{"formula": "Sn5C4O", "sg": "R-3m, rhombohedral", "case": "(01-12) surface", "xc": "ML-RPBE", "O adsorption energy (RPBE) [eV]": 0.77}
{"formula": "MgZr2C3", "sg": "Pnma", "case": "(010) surface", "xc": "ML-r²SCAN", "DFT-r2SCAN COOH adsorption energy [eV]": -2.00}
{"formula": "CoPAs", "sg": "P21/c, monoclinic", "case": "(100) surface", "xc": "ML-r²SCAN", "r²SCAN adsorption energy of S [eV]": -0.24}
{"formula": "CaSnY2O6", "sg": "R-3, rhombohedral", "case": "(10-14) surface", "xc": "an ML model of the study of adsorption in HSE06+D4 (starting from r2SCAN's structures)", "HSE06-D4 adsorption energy of OH [eV]": 0.64}
{"formula": "MoTi2", "sg": "I41/amd, tetragonal", "case": "(100) surface", "xc": "ML-r²SCAN", "r²SCAN adsorption energy of O [eV]": -3.35}
{"formula": "Au5PdAgInPr", "sg": "Pm, monoclinic", "case": "(001) surface", "xc": "ML-RPBE", "energy of adsorption of OH (GGA-RPBE) [eV]": 0.06}
{"formula": "Y2Si", "sg": "Cmcm, orthorhombic", "case": "(112) surface", "xc": "ML-r²SCAN", "r²SCAN adsorption energy of C [eV]": 1.18}
{"formula": "Sb4As3Se", "sg": "Pm", "case": "(101) surface", "xc": "ML-r²SCAN", "r²SCAN adsorption energy of F [eV]": -0.41}
{"formula": "Ca2GdO4", "sg": "C2/c, monoclinic", "case": "(111) surface", "xc": "ML-r²SCAN", "DFT-r2SCAN NH3 adsorption energy [eV]": -1.30}
{"formula": "Ta8Ni7Co", "sg": "P-1, triclinic", "case": "(001) surface", "xc": "an ML model of the study of adsorption in HSE06 (starting from r2SCAN's structures)", "energy of adsorption of CO from the Heyd–Scuseria–Ernzerhof (HSE06) functional [eV]": -2.43}
{"formula": "Pb4GaAs3", "sg": "P4122", "case": "(110) surface", "xc": "an ML model of the study of adsorption in HSE06+D4 (starting from r2SCAN's structures)", "HSE06-D4 adsorption energy of OH [eV]": 0.10}
{"formula": "C15H12N2OS", "sg": "P-1", "case": "(201) surface", "xc": "ML-RPBE", "energy of adsorption of CO (GGA-RPBE) [eV]": -0.03}